# Output of a DFT surrogate for possibly hypothetical materials (not first-principles results)

At the ML model of the study of a defect (r2SCAN+rVV10, against HSE06's band edges) level, H at an interstitial site (H_i) in CdZn2BeTe4 [I-42m] (remark: further charges may be stable) shows a defect's formation energy in mid-gap, under the growth that favours it of 1.8 eV.
At the ML-HSE06 level, the Ba2InAlSe5 (100) surface [Cmc2_1] (from the bulk band edges) shows an ionization energy of 5.3 eV.
At the ML-r2SCAN with HSE06 band edges level, a film of Zr3In on Si(100), with S segregated at the interface (remark: this method failed a lab check) shows an electron barrier of 0.3 eV.
According to ML-r2SCAN, Y at infinite dilution in alpha-chromium has a heat of solution from its element of 3.2 eV.